Estimates from a network trained on simulations:

Crystal  Method  Interface energy per unit area [J/m^2]
Hf5Ge3 on an InGaAs2(001) substrate  ML-r2SCAN  0.1
Mg2Au on a germanium(111) substrate  ML-r2SCAN  0.6
zirconium monosilicide on a zinc selenide (001) substrate  ML-r2SCAN  0.2
ScNi2Ga on an AlGaN2(000-1) substrate  ML-r2SCAN  0.1
LaPt2 on a germanium(100) substrate  ML-r2SCAN  0.1
Nb3Rh on an aluminum nitride (000-1) substrate  ML-r2SCAN  2.4
thulium on an AlGaN2(0001) substrate  ML-r2SCAN  -2.5
ZrB2 on β-Ga2O3(001)  ML-r2SCAN  -0.3
LaPb3 on a 6H-SiC(0001) substrate  ML-r2SCAN  1.5
samarium on an aluminum nitride (10-10) substrate  ML-r2SCAN  0.7
V3Sb on GaN(000-1)  ML-r2SCAN  0.9
AuGa2 on a F-terminated diamond(100) substrate  ML-r2SCAN  -3.3